Values estimated by a neural network for materials that may not exist (not calculations):

We ran ML-r2SCAN+rVV10 on amorphous Sn0.91Zr0.06Ge0.03O2 (remark: a learned potential made the glass) and found that its ρ is 6.43 g/cm3. When the point defect Li_Mg in MgZn2N2 (#164) is calculated with ML-DD-RSH-CAM (remark: further charges may be stable), the charge-state transition level (0/1-) referenced to the VBM is 0.00 eV. When the amorphous SiO2/HfO2 interface modified by an oxide layer of 75 at.% U and 25 at.% Ag on a cation basis is calculated with ML-r²SCAN (remark: a learned potential made the glass; this method failed a lab check; the HfO2 is largely crystalline), the Vth change is -0.366 V. When a (011)-oriented surface of BaGa2Te4 (#66) (from the bulk band edges) is calculated with ML-r2SCAN+rVV10, the VBM depth below vacuum is 5.56 eV. We ran ML-r²SCAN on a (110)-oriented surface of Li3Nb7O20 (#65) and found that its VBM depth below vacuum is 6.73 eV. When YCrO4 (#13) is calculated with ML-HSE, the electronic part of the relative permittivity (εel) is 4.86. When Y and Bi on each other's sites in Y6BiP3S2 (C2/m) (charge: 0) is calculated with ML-r²SCAN, the antisite pair formation energy (nearby sites) is 5.71 eV. We ran ML-r2SCAN+rVV10 on AgGe3Te4 (#44) and found that its compression modulus is 54 GPa. When Sc2ZrSnO6 (#146) (evaluated at temperature T = 300 K) is calculated with ML-r2SCAN+U, the lattice thermal conductivity κ_pure of isotopically pure material is 4.6 W/mK. When K2Li2TaSb3O12 (#2) is calculated with ML-r²SCAN, the formation energy from the elements is -2.07 eV per atom. We ran ML-r2SCAN+rVV10 on a (310)-oriented surface of AgPb3Bi (#136) and found that its surface energy σ is 0.50 J/m^2. We ran ML-r2SCAN+rVV10 on a (100)-oriented surface of ZrTi2O6 (#60) and found that its surface energy σ is 1.54 J/m^2. When Sc9Bi6Sb2Te (#194) is calculated with ML-r²SCAN, the rigidity modulus is 40.5 GPa. When amorphous W68Si32 oxide is calculated with ML-r2SCAN+rVV10 (remark: a learned potential made the glass), the elastic modulus (E) is 40.7 GPa. We ran ML-r²SCAN on amorphous Sb50Ba24Hf13Sn13 oxide (remark: a learned potential made the glass) and found that its static dielectric constant is 13.9. We ran ML-r²SCAN on a (105)-oriented surface of Ni6Zn5Si (#71) and found that its surface energy σ is 1.65 J/m^2. When RbLaSiSe4 (#4) is calculated with ML-HSE, the electronic part of the relative permittivity (εel) is 4.73. We ran ML-r²SCAN on BaSnAu2Te2 (P-3m1) and found that its formation energy from the elements is -0.67 eV per atom. When SrBa2GeTe4 (#8) is calculated with ML-HSE, the predicted band-gap energy is 1.84 eV. We ran ML-r²SCAN on Sr2SiO4 (#14) (remark: without LO-TO splitting) and found that its top zone-centre optical mode is 966 1/cm. We ran ML-r2SCAN with hybrid band edges on the amorphous Al0.9Pr0.1O1.5/GaN interface (remark: a learned potential made the glass; this method failed a lab check; 4f levels left out) and found that its conduction-band offset ΔEc (Al0.9Pr0.1O1.5 relative to GaN) is 2.49 eV. When the (010) surface of Zn2SnSiN4 (Pc) is calculated with ML-r²SCAN, the surface energy σ is 1.79 J/m^2. We ran ML-r2SCAN+rVV10 on K11Bi5O11 (Cm) and found that its effective mass of electrons is 2.25 m_0. When BaHf(WO4)3 (#161) is calculated with ML-HSE, the electronic part of the relative permittivity (εel) is 3.32.